{"formula": "Cs4SeS2Br8Cl2", "sg": "Fmmm", "xc": "ML-HSE06 hybrid DFT", "estimated energy gap [eV]": 2.45}
{"formula": "Y2MoO6", "sg": "C2", "xc": "ML-HSE06 hybrid DFT", "estimated energy gap [eV]": 3.79}
{"formula": "Ca2IrAgN", "sg": "#123", "xc": "ML-HSE06 hybrid DFT", "estimated energy gap [eV]": 0.00}
{"formula": "VW2IO12", "sg": "#2", "xc": "ML-HSE06 hybrid DFT", "estimated energy gap [eV]": 2.73}
{"formula": "CoHfAl6", "sg": "Pccm", "xc": "ML-HSE06 hybrid DFT", "estimated energy gap [eV]": 0.00}
{"formula": "BaPdGe2Si", "sg": "#107", "xc": "ML-HSE06 hybrid DFT", "estimated energy gap [eV]": 0.00}
{"formula": "K2RbHg6F15", "sg": "#63", "xc": "ML-HSE06 hybrid DFT", "estimated energy gap [eV]": 2.91}
{"formula": "Rb4La3BiS8", "sg": "R-3m", "xc": "ML-DD-r2SCANH with spin-orbit coupling", "estimated energy gap [eV]": 3.65}
{"formula": "Yb3PuB6Te2O18", "sg": "#35", "xc": "ML-HSE06 hybrid DFT", "estimated energy gap [eV]": 1.43}
{"formula": "CaNSe", "sg": "#117", "xc": "ML-HSE06 hybrid DFT", "estimated energy gap [eV]": 2.33}
{"formula": "Ru2P2S", "sg": "Pbcn", "xc": "ML-HSE06 hybrid DFT", "estimated energy gap [eV]": 0.46}
{"formula": "SrGd2PdO5", "sg": "#127", "xc": "ML-HSE06 hybrid DFT", "estimated energy gap [eV]": 4.02}
{"formula": "Y8O10(O2)F2", "sg": "#12", "xc": "ML-DD-RSH-CAM with spin-orbit coupling", "estimated energy gap [eV]": 7.15}
{"formula": "CdC4O4·2H2O", "sg": "#14", "xc": "ML-HSE06 hybrid DFT", "estimated energy gap [eV]": 4.16}
{"formula": "SrLaRh4", "sg": "#216", "xc": "ML-HSE06 hybrid DFT", "estimated energy gap [eV]": 0.00}
{"formula": "Mg5Sn2", "sg": "#12", "xc": "ML-HSE06 hybrid DFT", "estimated energy gap [eV]": 0.00}